Output of a DFT surrogate

When amorphous Sb69Mg31 oxide is calculated with ML-r2SCAN (remark: a learned potential made the glass), the ΔE_form is -2.1 eV atom⁻¹.
We ran ML-r2SCAN on the (100) facet of CoSb2 [Pbca] (from the bulk band edges) and found that its ionization energy is 4.7 eV.
When B_Sn in N4Sn3 [P31c] is calculated with ML-r2SCAN with HSE06 band edges (remark: further charges may be stable), the (0/-) level relative to the valence band maximum is 0.8 eV.
When Al_i in Ag16Al15BiS24Se8 [P1] is calculated with ML-DD-RSH-CAM (remark: further charges may be stable), the (+/0) level relative to the valence band maximum is 2.4 eV.